Approximate values from a learned model for materials that may not exist:

| Formula | Space group | Method | Remark | Result |
|---|---|---|---|---|
| Sr2La3Pd2(001) | No. 12 | ML-r2SCAN meta-GGA | - | work function 2.60 eV |
| B15Fe76Ta9 amorphous alloy | - | ML-r2SCAN meta-GGA | a learned potential made the glass | formation energy 0.06 eV/atom |